These calculated values have been blurred a little, so none is exact

| Crystal | Case | Theory | Result |
|---|---|---|---|
| corundum (Al2O3) | one Ga atom in place of a host Al atom next to interstitial O | approximate HSE06 | binding energy for Ga_Al(0) + O_i(0) → Ga_Al–O_i(0) 0.04 eV |
| monoclinic HfO2 | complex of a Sc atom occupying a Hf site and Zr at a Hf site | approximate HSE06 | binding energy in the neutral charge state 0.16 eV |
| wurtzite GaN | Zn occupying one Ga site next to one C atom in place of a host N atom | approximate HSE06 | energy gain upon C_N(-1) + Zn_Ga(-1) → C_N–Zn_Ga(-2) -1.15 eV |